| Formula | Method | Remark | Predicted optical band gap (Tauc) [eV] |
|---|---|---|---|
| a-AlSiYO<sub>x</sub> (Al:Si:Y = 71:23:6) | ML-r2SCAN with HSE06's shift | a learned potential made the glass; this method failed a lab check | 6.05 |
| amorphous Sb51Ge12Se27Te10 | ML-r2SCAN with HSE06's shift | a learned potential made the glass; this method failed a lab check | 0.43 |
| a-ZrSrTaO<sub>x</sub> (Zr:Sr:Ta = 66:24:10) | ML-r2SCAN with HSE06's shift | a learned potential made the glass; this method failed a lab check | 5.16 |
| a-ZrLaSiTiO<sub>x</sub> (Zr:La:Si:Ti = 53:28:12:7) | ML-r2SCAN with HSE06's shift | a learned potential made the glass; this method failed a lab check | 4.82 |
| a-Hf-Mg-O-N (cation ratio Hf:Mg = 92:8, N/(N+O) = 0.49) | ML-r2SCAN with HSE06's shift | a learned potential made the glass; this method failed a lab check | 3.25 |
| amorphous Hf48Ti31Zr21 oxide | ML-r2SCAN with HSE06's shift | a learned potential made the glass; this method failed a lab check | 4.32 |
| amorphous In43Si28Ir17Ge12 oxide | ML-r2SCAN with HSE06's shift | a learned potential made the glass; this method failed a lab check | 3.45 |
| amorphous Si58Y33Al9 oxide | ML-r2SCAN with HSE06's shift | a learned potential made the glass; this method failed a lab check | 6.47 |
| amorphous germanium titanium oxide (Ti/(Ge+Ti) = 0.29) | ML-r2SCAN with HSE06's shift | a learned potential made the glass; this method failed a lab check | 4.77 |
| amorphous silicon zirconium titanium hafnium oxide (Zr/(Si+Zr+Ti+Hf) = 0.22, Ti/(Si+Zr+Ti+Hf) = 0.09, Hf/(Si+Zr+Ti+Hf) = 0.07) | ML-r2SCAN with HSE06's shift | a learned potential made the glass; this method failed a lab check | 4.88 |
| amorphous barium titanium oxide (Ti/(Ba+Ti) = 0.17) | ML-r2SCAN with HSE06's shift | a learned potential made the glass; this method failed a lab check | 3.94 |
| a-Ag–In–Te (41 at.% Ag, 39 at.% In and 20 at.% Te) | ML-r2SCAN with HSE06's shift | a learned potential made the glass; this method failed a lab check | 1.00 |
| a-Al–Sb–Se (27 at.% Al, 13 at.% Sb and 60 at.% Se) | ML-r2SCAN with HSE06's shift | a learned potential made the glass; this method failed a lab check | 1.90 |
| amorphous Ge32Se44Te24 | ML-r2SCAN with HSE06's shift | a learned potential made the glass; this method failed a lab check | 1.01 |
| amorphous Ge34As28Se36Te2 | ML-r2SCAN with HSE06's shift | a learned potential made the glass; this method failed a lab check | 0.91 |
| a-Ag–Ge–Te–Se (17 at.% Ag, 28 at.% Ge, 15 at.% Te and 40 at.% Se) | ML-r2SCAN with HSE06's shift | a learned potential made the glass; this method failed a lab check | 0.74 |
| amorphous silicon titanium gallium oxide (Ti/(Si+Ti+Ga) = 0.04, Ga/(Si+Ti+Ga) = 0.02) | ML-r2SCAN with HSE06's shift | a learned potential made the glass; this method failed a lab check | 5.42 |
| amorphous Zr12Sb88 | ML-r2SCAN with HSE06's shift | a learned potential made the glass; this method failed a lab check | 0.70 |
| amorphous Ge18S5Ti43Se34 | ML-r2SCAN with HSE06's shift | a learned potential made the glass; this method failed a lab check | 2.17 |
| a-Al-B-Si-O-N (cation ratio Al:B:Si = 79:16:5, N/(N+O) = 0.39) | ML-r2SCAN with HSE06's shift | a learned potential made the glass; this method failed a lab check | 4.82 |
| a-HfLaZrO<sub>x</sub> (Hf:La:Zr = 72:21:7) | ML-r2SCAN with HSE06's shift | a learned potential made the glass; this method failed a lab check | 5.45 |
| a-TaAlLaO<sub>x</sub> (Ta:Al:La = 49:32:19) | ML-r2SCAN with HSE06's shift | a learned potential made the glass; this method failed a lab check | 4.98 |
| amorphous La51Hf49 oxynitride with 49% N | ML-r2SCAN with HSE06's shift | a learned potential made the glass; this method failed a lab check | 3.08 |
| amorphous Ti41La38Ta21 oxide | ML-r2SCAN with HSE06's shift | a learned potential made the glass; this method failed a lab check | 4.48 |
| a-PbTiHfO<sub>x</sub> (Pb:Ti:Hf = 63:24:13) | ML-r2SCAN with HSE06's shift | a learned potential made the glass; this method failed a lab check | 3.14 |
| a-Hf-Y-Zr-O-N (cation ratio Hf:Y:Zr = 39:35:26, N/(N+O) = 0.44) | ML-r2SCAN with HSE06's shift | a learned potential made the glass; this method failed a lab check | 3.26 |
| a-Sn–Te (48 at.% Sn and 52 at.% Te) | ML-r2SCAN with HSE06's shift | a learned potential made the glass; this method failed a lab check | 0.45 |
| a-InTe (atomic ratio In:Te = 60:40) | ML-r2SCAN with HSE06's shift | a learned potential made the glass; this method failed a lab check | 0.46 |
| a-La-Si-O-N (cation ratio La:Si = 81:19, N/(N+O) = 0.16) | ML-r2SCAN with HSE06's shift | a learned potential made the glass; this method failed a lab check | 3.69 |
| a-Bi–Te (14 at.% Bi and 86 at.% Te) | ML-r2SCAN with HSE06's shift | a learned potential made the glass; this method failed a lab check | 0.58 |
| amorphous Hf–Si–Ba–O (18.5 at.% Hf, 13 at.% Si, 2.7 at.% Ba and 65.8 at.% O) | ML-r2SCAN with HSE06's shift | a learned potential made the glass; this method failed a lab check | 5.88 |
| a-W–Te–Se (17 at.% W, 29 at.% Te and 54 at.% Se) | ML-r2SCAN with HSE06's shift | a learned potential made the glass; this method failed a lab check | 1.17 |